Surrogate-model predictions

crystal & method & remark & work of separation [J/m²] \\
\hline
P42/mnm IrO2(110) on F-43m ZnTe(100) & ML-estimated r2SCAN+rVV10 & this method failed a lab check: work of separation & 1.15 \\
cubic ZrMo$_2$(111)/cubic Laves phase NdPt$_2$(111) & ML-estimated r2SCAN+rVV10 & - & 4.98 \\
cubic Laves phase YPt$_2$(111)/hexagonal Ti(0001) & ML-estimated r2SCAN+rVV10 & - & 4.83 \\
monoclinic MgWO$_4$(110)/orthorhombic Rb$_2$PtS$_2$(001) & ML-estimated r2SCAN+rVV10 & - & 0.59 \\
I41/amd LuPO4(110) on P63mc AlN(10-10) & ML-estimated r2SCAN+rVV10 & - & 1.27 \\
hexagonal LaCu$_2$(10-11)/monoclinic Pd$_7$Se$_2$(001) & ML-estimated r2SCAN+rVV10 & - & 2.99 \\
I4/mmm Sr2TiO4(001) on I4/mmm BaO2(001) & ML-estimated r2SCAN+rVV10 & - & 1.18 \\
K(110)–YAlO$_3$(001) interface & ML-estimated r2SCAN+rVV10 & this method failed a lab check: a work of adhesion's change between two substrates & 0.57 \\
Pm-3m HfRu(110) on Fm-3m DyH2(111) & ML-estimated r2SCAN+rVV10 & - & 2.35 \\
face-centered cubic Pt(110)/cubic ZnS(111)A & ML-estimated r2SCAN+rVV10 & this method failed a lab check: work of separation & 2.19 \\
body-centered cubic Na(100)/Mn5Si3-type Y$_5$Si$_3$(10-10) & ML-estimated r2SCAN+rVV10 & - & 0.92 \\
cubic CoSi$_2$(111)/trigonal BaZnO$_2$(10-10) & ML-estimated r2SCAN+rVV10 & this method failed a lab check: work of separation & 1.83 \\
rhombohedral Ni$_3$S$_2$(10-11)/cubic CsCl(100) & ML-estimated r2SCAN+rVV10 & this method failed a lab check: work of separation & 0.62 \\
Ir(001) on Ti-ended Ti2AlN(0001) (211 MAX structure) & ML-estimated r2SCAN+rVV10 & this method has passed no lab check, and failed one on pairs that react & 7.34 \\
MAX-phase Ti$_2$GaN(0001)/tetragonal Zr$_3$Si(100) & ML-estimated r2SCAN+rVV10 & - & 3.6 \\
P-62m TaN(10-10) on Cmcm HfSi2(010) & ML-estimated r2SCAN+rVV10 & - & 3.68 \\
Fm-3m TaN(100) on I4/mcm Ba3TiS5(001) & ML-estimated r2SCAN+rVV10 & this method failed a lab check: work of separation & 0.93 \\
tetragonal Hf$_2$Si(211)/hexagonal Dy(0001) & ML-estimated r2SCAN+rVV10 & - & 2.74 \\
P63/mmc Ru(0001) on Pm-3m HfIr3(111) & ML-estimated r2SCAN+rVV10 & - & 6.13 \\
hexagonal Ru(0001)/cubic Laves phase ScNi$_2$(100) & ML-estimated r2SCAN+rVV10 & - & 4.15 \\
TiAl3-type NbGa$_3$(001)/tetragonal Nb$_5$Te$_4$(110) & ML-estimated r2SCAN+rVV10 & - & 1.28 \\
cubic CoSi(100)/tetragonal BiOI(001) & ML-estimated r2SCAN+rVV10 & this method failed a lab check: work of separation & 0.45 \\
Pbam Y4C5(100) on Cmcm DyCl3(001) & ML-estimated r2SCAN+rVV10 & this method failed a lab check: work of separation & 1.17 \\
tetragonal ZnGa$_2$Te$_4$(100)/tetragonal AgLaOS(102) & ML-estimated r2SCAN+rVV10 & - & 0.39 \\
rutile-type RuO$_2$(101)/tetragonal MnGa(001) & ML-estimated r2SCAN+rVV10 & - & 4.11 \\
cubic BaSnO$_3$(110)/cubic perovskite RbGeI$_3$(110) & ML-estimated r2SCAN+rVV10 & - & 0.42 \\
rhombohedral PdCoO$_2$(01-15)/hexagonal TiSe(10-10) & ML-estimated r2SCAN+rVV10 & - & 1.62 \\
orthorhombic GdAlO$_3$(100)/orthorhombic CaTiO$_3$(001) & ML-estimated r2SCAN+rVV10 & - & 3 \\
R-3m RbLaO2(0001) on F-43m ErAuSn(110) & ML-estimated r2SCAN+rVV10 & - & 0.42 \\
lorándite TlAsS$_2$(001)/monoclinic Ba$_2$TiO$_4$(001) & ML-estimated r2SCAN+rVV10 & - & 0.57 \\
rhombohedral Te$_4$O$_9$(0001)/SnSe(100) [Pnma] & ML-estimated r2SCAN+rVV10 & - & 0.37 \\
cubic Rb$_2$Se(111)/orthorhombic PdF$_4$(100) & ML-estimated r2SCAN+rVV10 & - & 1.84 \\